Estimates, from a fitted model

Columns: ML-estimated Young's modulus [GPa]; ML-estimated volume per atom [Å³]
W0.98Ni0.01Fe0.008Ba0.002 | 373, 15.85
GdCo4.8Ni0.2 | 149, 14.12
Mo2PrKO8 | 70, 14.91
H2C7N3O2 | 21.3, 10.87
Mn2.2Nb0.8 | 211, 13.50
Co6FeSi6 | 292, 11.24
Ni4Sb7.46Sn4.54 | 106, 22.9
hexagonal Au3TmC3 [P63/mmc] | 94, 15.53
Zr0.25Sc0.75C0.91 | 277, 12.96
La5Rh2 | 37.3, 29.9
La0.23Ho2.77NbO7 | 195, 13.28
Co0.65Ta0.11V0.24N0.85O0.15 | 206, 11.01
Ti3Si0.42Ge0.58C2 | 317, 12.15
ScRh3B0.26C0.74 | 230, 13.24
In0.94Pb0.06 | 22.4, 26.6
Co2GaZr2Sb | 192, 16.86
Ag0.9Lu0.1 | 83, 17.89
Ti0.03Nb0.97C | 475, 11.04
Sr3P3BrO10 | 86, 14.87
Y0.99Ca0.01CrO3 | 260, 10.89
Ni2Cd2Ba2Ge3 | 77, 22.7
TlCe3C | 85, 26.6
Sn2.42Ni4Sb9.58 | 104, 22.7
Si0.7Ge0.3C | 420, 10.84
Pt4.99Rh1.01 | 195, 14.87
Rh2Mn0.52Sb1.48 | 148, 17.01
Bi2Re3As9 | 154, 19.91
Co0.36Fe0.64SiO3 | 137, 10.84
LuSi4S5O4 | 59, 20.2
ScPrBi | 83, 28.2
Zr2Tb2O7 | 231, 13.25
Nb2Zr3C3O2 | 331, 12.43